Surrogate-model predictions

Within ML-estimated HSE06 hybrid DFT, Pt on Si's site next to interstitial Ni in diamond cubic Si (Fd-3m) is found to have a binding energy (positive if they attract) (Pt_Si(0) + Ni_i(0) → Pt_Si–Ni_i(0)) of 0.53 eV.